All results below come from a machine-learned surrogate that estimates what the named method would give; none is a calculation or measurement. Some random noise has been added.

For a system consisting of a vacancy on the Te sublattice with the Be_Cd substitutional defect as its nearest neighbour in zinc-blende CdTe, the surrogate HSE06 pair stabilization energy (energy saved by combining two neutral defects into a neutral complex) is 0.33 eV.
The relaxed interfacial work of separation obtained with surrogate r2SCAN for an overlayer of Cu(001) on α-MoB-type MoB(112) with a sheet density of 5.2e14 F atoms per cm² at the buried interface (remark: not checked against measurements) is about 1.3 J/m².
Result for a layer of Ag(111) on a substrate of IrO2(110) (rutile structure) with 8.6 atoms of Al per square nanometre sandwiched between them (remark: not checked against measurements), surrogate r2SCAN level, relaxed work of separation: about 1.8 J/m2.
Surrogate HSE06 predicts the neutral-pair binding energy for the first-neighbour pair formed by the Si-on-Ce substitution and the Ce monovacancy in fluorite CeO2 to be about 2.2 eV.
In surrogate r2SCAN+rVV10, the relaxed work of separation associated with the In(101)/Nb-ended NbB2(0001) (aluminium diboride structure) interface after the addition of 6.7e14 atoms/cm² of O (remark: this method has passed no lab check, and failed one on pairs that react) is 1.34 J/m².
The table lists the surrogate r2SCAN separation energy per unit area (after relaxation, impurity kept on the side that minimizes the energy) for the Cu(111)/Ti2N(111) (anti-rutile structure) interface with 1.1e15 atoms/cm² of S (remark: not checked against measurements) as 1.4 J/m².
What does surrogate r2SCAN+rVV10 give for the relaxed work of separation of Ni(111)/baddeleyite-type ZrO2(111) with F at 1/4 monolayer coverage between film and substrate (remark: this method failed a lab check: a work of adhesion's change between two substrates)? 1.5 J/m².
This section concerns Bi(0001) bonded to Ta2Si(101) (CuAl2 structure) with B at a coverage of 2.00 ML in between (remark: not checked against measurements), whose impurity-modified work of separation in surrogate r2SCAN is 0.2 J/m2.
Checked the surrogate HSE06 binding energy (separated minus paired, all defects neutral) for SiGe (F-43m) containing a single vanadium atom replacing Si and a single Fe interstitial as nearest neighbours and got about 1.5 eV.
The surrogate HSE06 result for the pair binding energy (neutral charge states, negative if unbound) of a complex of the vanadium-on-Al substitution and Te occupying one N site at nearest-neighbour separation in wurtzite AlN is 0.83 eV.
Within surrogate HSE06, the neutral-state binding energy for a defect pair in SiGe, ordered as zinc blende (the real alloy is random) with Ta occupying one Si site next to one vanadium atom in an interstitial position comes to 1.9 eV.
The surrogate HSE06 number for the interstitial trapping energy of Si (Fd-3m) containing an extra Cr atom between lattice sites attached to a single P4V defect (remark: all defects neutral) is 2.4 eV.
